ML estimates for real and hypothetical materials (not simulated directly):

Ca$_{5}$P$_{3}$O$_{12}$F (0001) (P6$_{3}$/m) with an Ag$_{3}$AsS$_{4}$ (010) (Pmn2$_{1}$) overlayer / ML-r2SCAN+rVV10 (remark: this method failed a lab check) / work of separation: 0.44 J/m²
R-3m Bi(0001) on P2/c ScNbO4(110) / ML-r2SCAN+rVV10 (remark: this method failed a lab check) / work of separation: 0.33 J/m²
SrCu$_{2}$O$_{2}$ (100) (I4$_{1}$/amd) with a Xe (111) (Fm$\bar{3}$m) overlayer / ML-r2SCAN+rVV10 (remark: this method failed a lab check) / work of separation: 0.19 J/m²
CaF$_{2}$ (110) (Fm$\bar{3}$m) with a Rh$_{2}$S$_{3}$ (001) (Pbcn) overlayer / ML-r2SCAN+rVV10 (remark: this method failed a lab check) / work of separation: 0.38 J/m²
KNbO$_{3}$ (010) (Amm2) with a CsAu (100) (Pm$\bar{3}$m) overlayer / ML-r2SCAN+rVV10 (remark: this method failed a lab check) / work of separation: 0.66 J/m²
Ca$_{2}$PI (0001) (R$\bar{3}$m) with a KYS$_{2}$ (0001) (R$\bar{3}$m) overlayer / ML-r2SCAN+rVV10 (remark: this method failed a lab check) / work of separation: 0.20 J/m²
Fm-3m NaI(110) on P42/mnm ZnF2(100) / ML-r2SCAN+rVV10 (remark: this method failed a lab check) / work of separation: 0.56 J/m²
La$_{2}$O$_{2}$Te (101) (I4/mmm) with a RbErO$_{2}$ (0001) (R$\bar{3}$m) overlayer / ML-r2SCAN+rVV10 (remark: this method failed a lab check) / work of separation: 0.54 J/m²
RuSi (100) (P2$_{1}$3) with a BaPd (010) (Cmcm) overlayer / ML-r2SCAN+rVV10 (remark: this method failed a lab check) / work of separation: 1.97 J/m²
Ca$_{3}$GeO (110) (Imma) with an Al (111) (Fm$\bar{3}$m) overlayer / ML-r2SCAN+rVV10 (remark: this method failed a lab check) / work of separation: 1.31 J/m²
HfS$_{2}$ (0001) (P$\bar{3}$m1) with a Cu$_{2}$MgSiSe$_{4}$ (110) (Pmn2$_{1}$) overlayer / ML-r2SCAN+rVV10 (remark: this method failed a lab check) / work of separation: 0.25 J/m²
InPO$_{4}$ (011) (Cmcm) with a Cu (100) (Fm$\bar{3}$m) overlayer / ML-r2SCAN+rVV10 (remark: this method failed a lab check) / work of separation: 1.31 J/m²
MgAu (100) (Pm$\bar{3}$m) with a Pb$_{2}$O$_{3}$ (100) (P2$_{1}$/c) overlayer / ML-r2SCAN+rVV10 (remark: this method failed a lab check) / work of separation: 2.49 J/m²
BaZrO$_{3}$ (100) (Pm$\bar{3}$m) with a BaAg$_{5}$ (0001) (P6/mmm) overlayer / ML-r2SCAN+rVV10 (remark: this method failed a lab check) / work of separation: 1.08 J/m²
ZrGeTe$_{4}$ (010) (Cmc2$_{1}$) with a Sn (101) (I4$_{1}$/amd) overlayer / ML-r2SCAN+rVV10 (remark: this method failed a lab check) / work of separation: 0.40 J/m²
KMgF$_{3}$ (100) (Pm$\bar{3}$m) with a MoO$_{2}$ (101) (P4$_{2}$/mnm) overlayer / ML-r2SCAN+rVV10 (remark: this method failed a lab check) / work of separation: 1.19 J/m²
Pb$_{3}$O$_{4}$ (100) (Pbam) with a Hf (10$\bar{1}$1) (P6$_{3}$/mmc) overlayer / ML-r2SCAN+rVV10 (remark: this method failed a lab check) / work of separation: 5.26 J/m²
LiPd (10$\bar{1}$0) (P$\bar{6}$m2) with a Nb (110) (Im$\bar{3}$m) overlayer, lattice match 2 / ML-r2SCAN+rVV10 (remark: this method failed a lab check) / work of separation: 3.86 J/m²
P-3m1 Nd2O3(0001) on Fm-3m ZnO(100) / ML-r2SCAN+rVV10 (remark: this method failed a lab check) / work of separation: 1.16 J/m²
F-43m CdTe(110) on R-3m PdCoO2(0001) / ML-r2SCAN+rVV10 (remark: this method failed a lab check) / work of separation: 2.49 J/m²
FeSi (110) (P2$_{1}$3) with a SiC$_{2}$N$_{4}$ (110) (Pn$\bar{3}$m) overlayer / ML-r2SCAN+rVV10 (remark: this method failed a lab check) / work of separation: 0.97 J/m²
Cu (110) (Fm$\bar{3}$m) with a CuBr (100) (F$\bar{4}$3m) overlayer, lattice match 2 / ML-r2SCAN+rVV10 (remark: this method failed a lab check) / work of separation: 1.46 J/m²
MnIr (110) (P4/mmm) with an Ag (110) (Fm$\bar{3}$m) overlayer / ML-r2SCAN+rVV10 (remark: this method failed a lab check) / work of separation: 2.81 J/m²
KAuO$_{2}$ (010) (Pmmm) with a TbAs (100) (Fm$\bar{3}$m) overlayer / ML-r2SCAN+rVV10 (remark: this method failed a lab check) / work of separation: 0.24 J/m²